| Compound | Space group | Case | Functional | Remark | Result |
|---|---|---|---|---|---|
| Ta6HfFe | I4/mmm, no. 139 | - | ML-r²SCAN | - | abs((N_↑ − N_↓)/(N_↑ + N_↓)) at EF 0 % |
| Al0.9375Ga0.0625As0.3125P0.6875/GaAs on GaAs(110) | - | - | ML-HSE06 + SOC | - | predicted bandgap of Al0.9375Ga0.0625As0.3125P0.6875 2.0 eV |
| La8SiAg3Ru4N4 | P3m1, no. 156 | - | ML-r²SCAN | - | compressional wave velocity 4.3 km s⁻¹ |
| Pm-3n V3Sn(100) on R-3m RbNdSe2(0001) | - | - | ML-r2SCAN+rVV10 | - | interfacial dipole energy 2.0 eV |
| HfAl12 | P63/m | - | ML-r²SCAN | - | absorptive part of the interband relative permittivity at 2 eV 33 |
| Y2Ni2O5 | Pbam | - | ML-r2SCAN+U | - | largest local moment 1.6 μB |
| Ba4N2Te | Cmcm, no. 63 | at 300 kelvin | ML-r²SCAN | - | lattice component of thermal diffusivity 0.7 mm²/s |
| Ti6Ru6OsAl | R-3, no. 148 | - | ML-r²SCAN | - | V/N 14 Å³ per atom |
| La4ZnSi3 | Imm2, no. 44 | - | ML-r²SCAN | - | ρ0 × λ 34 ×10⁻¹⁶ Ω m² |
| Sr3Pt2Ag4 | C2/m, no. 12 | - | ML-r²SCAN | - | DOS at the Fermi level 0.31 per eV per atom |
| EuMgO | Cmce, no. 64 | - | ML-r²SCAN | - | ratio of bulk modulus to shear modulus 2.0 |
| Ba2Co6Pd3Au | P6/mmm, no. 191 | - | ML-r²SCAN | - | absorptive part of the interband relative permittivity at 3 eV 12 |
| Cu2NiSnO4 | P2/m | - | ML-r2SCAN+U shifted to the HSE06 gap | - | long-wavelength refractive index 2.2 |
| Hf (0001) in contact with IrO2 (101) (rutile type) | - | - | ML-r2SCAN+rVV10 | this method failed a lab check | min(W_sep, 2γ_metal) 4.2 J m⁻² |
| CaZrSc2Pt4 | Cmcm, no. 63 | - | ML-r²SCAN | - | DOS at the Fermi level 0.54 per eV per atom |
| ScFe6Pb6 | P6/mmm, no. 191 | - | ML-r²SCAN | - | stiffness coefficient c13 43 GPa |